Calculated results with some random noise added

Q: What does approximate HSE06 give for an extra, interstitial Li atom beside a S atom occupying an O site in monoclinic HfO2 (remark: a level of S_O–Li_i may be missing)?
A: The transition level above valence band (+3/+1) is 2.05 eV.